Estimates, from a fitted model

# ML-estimated Debye temperature [kelvin]; ML-estimated compression modulus [GPa]
LuIr3B2 | 380, 277
Nd0.9Sb0.84Se0.8O0.2 | 240, 71
cubic SnSbRu (#198) | 290, 119
YbPPd | 240, 119
tetragonal Ce2Ru3Si5 (#128) | 360, 142
Rb2Pt3Se4 | 120, 21.4
SrSn12Ir4 | 220, 97
Sc3P | 410, 78
PrAg2O2 | 250, 98
trifluoroarsine | 190, 9.1
LaLiNi2 | 220, 61
BaSb5IO8 | 220, 36.4
SrBe13 | 940, 97
Pr2P3Pd | 310, 98
Pr4Cs2I9O2 | 120, 18.1
CePt2 | 220, 159